These calculated values have been blurred a little, so none is exact

Formula, Space group, Case, Method, Remark, Result
cubic Y2O3, Ia-3, (Ca_Y + V_O) complex, approximate HSE06, -, binding energy (positive if they attract) (Ca_Y(-1) + v_O(+2) → Ca_Y–v_O(+1)) 0.8 eV
wurtzite GaN, P63mc, Sn on Ga's site next to interstitial H, approximate HSE06, -, transition level above valence band (+2/0) 2.56 eV
tetragonal TiSrO3, I4/mcm, (Fe_Ti + V_O) complex, approximate HSE06, "sensitive to the host's soft mode; the perfect host can distort, which the reference lacks", binding energy (positive if they attract) (Fermi level at mid-gap) 0.12 eV
o-HfO2, Pca2_1, (Al_Hf + Ti_Hf) complex, approximate HSE06, -, transition level above valence band (-2/-3) 5.56 eV
zinc-blende InP, -, (Be_In + P_In) complex, approximate HSE06, -, binding energy (positive if they attract) (Be_In(-1) + P_In(+2) → Be_In–P_In(+1)) 0.38 eV
α-Al2O3, R-3c, Hf on Al's site next to a vacancy of O, approximate HSE06, -, transition level below conduction band (+3/+2) 5.3 eV
tetragonal ZrSiO4, I4_1/amd, (F_O + V_O) complex, approximate HSE06, -, binding energy (positive if they attract) (between neutral defects) 0.37 eV
hexagonal La2O3, P-3m1, Ge on La's site next to N on O's site, approximate HSE06, some electrons of Ge_La–N_O(-4) may be the host's own, binding energy (positive if they attract) (Ge_La(-3) + N_O(-1) → Ge_La–N_O(-4)) 0.48 eV
cubic Sc2O3, Ia-3, (F_O + Mg_Sc) complex, approximate HSE06, -, binding energy (positive if they attract) (between neutral defects) 4.88 eV
diamond cubic Si, Fd-3m, Sb on Si's site next to a vacancy of Si, approximate HSE06, at or just beyond a band edge in HSE06, transition level below conduction band (+2/+1) 0.41 eV
zinc-blende ZnS, F-43m, (Ag_Zn + V_Zn) complex, approximate HSE06, Ag_Zn–v_Zn(+1) can rearrange into a lower defect; the host may rearrange around Ag_Zn–v_Zn(+1); the host may rearrange around Ag_Zn–v_Zn(0); Ag_Zn–v_Zn can rearrange into a lower defect, transition level above valence band (+1/0) -0.44 eV
4H-SiC, P6_3mc, "Mo diffusing interstitially, neutral charge state", approximate HSE06, "The lowest form's or the saddle's largest moves, in the smaller cell and then in HSE06, add up to over 0.8 Å, so HSE06's value is less sure; If the spin changes on the way, to 2 unpaired electrons, the barrier in r2SCAN could be as low as 3.34 eV", migration barrier (within the (0 0 1) plane) 3.69 eV
bixbyite In2O3, Ia-3, N on O's site next to interstitial F, approximate HSE06, N_O–F_i(+4) can rearrange into a lower defect; N_O–F_i(+4) may not be converged; N_O–F_i can rearrange into a lower defect; F_i can rearrange into a lower defect, binding energy (positive if they attract) (N_O(+4) + F_i(0) → N_O–F_i(+4)) 0.64 eV
alpha-Ge, -, (N_Ge + Si_Ge) complex, approximate HSE06, -, binding energy (positive if they attract) (Fermi level at the conduction band's bottom) 0.42 eV
h-BN, P6_3/mmc, (Al_B + B_N) complex, approximate HSE06, Al_B–B_N(+3) may not be converged, transition level above valence band (+3/+2) 0.73 eV
monoclinic ZrO2, -, (Al_Zr + Sr_Zr) complex, approximate HSE06, the host may rearrange around Al_Zr–Sr_Zr(-1); the host may rearrange around Sr_Zr(0), binding energy (positive if they attract) (Al_Zr(-1) + Sr_Zr(0) → Al_Zr–Sr_Zr(-1)) 1.92 eV
C, Fd-3m, As on C's site next to S on C's site, approximate HSE06, As_C–S_C(+1) has rearranged away from the named sites; the host may rearrange around As_C–S_C(+1), transition level above valence band (+2/+1) 1.69 eV
monoclinic Ga2O3, -, (Sn_Ga + O_i) complex, approximate HSE06, Sn_Ga–O_i(+1) is lower with its parts further apart, transition level above valence band (+1/-1) 2.92 eV
monoclinic ZnGaInO4, P2/m, "(Zn_Ga + V_Ga) complex, an ordered alloy", approximate HSE06, Zn_Ga–v_Ga(+1) can rearrange into a lower defect; the host may rearrange around Zn_Ga–v_Ga(+1); the host may rearrange around v_Ga(0); v_Ga can rearrange into a lower defect, binding energy (positive if they attract) (Zn_Ga(+1) + v_Ga(0) → Zn_Ga–v_Ga(+1)) 1.67 eV
cubic CaF2, -, (Na_Ca + Na_Ca) complex, approximate HSE06, -, binding energy (positive if they attract) (Na_Ca(-1) + Na_Ca(-1) → Na_Ca–Na_Ca(-2)) -0.83 eV
alpha-quartz GeO2, -, (P_Ge + P_Ge) complex, approximate HSE06, the host may rearrange around P_Ge–P_Ge(0), transition level above valence band (+2/0) 4.24 eV
fcc Ag, Fm-3m, Ti–vacancy pair moving on the Ag sublattice, approximate r2SCAN, -, migration barrier (in all three dimensions) 0.78 eV
wurtzite AlN, P63mc, Sc on Al's site next to Y on Al's site, approximate HSE06, -, binding energy (positive if they attract) (between neutral defects) -0.2 eV
CuAu-I ordered InGaAs2, P-4m2, "C on As's site next to Si on In's site, an ordered alloy", approximate HSE06, C_As–Si_In(0) can rearrange into a lower defect, binding energy (positive if they attract) (Fermi level at the valence band's top) 0.1 eV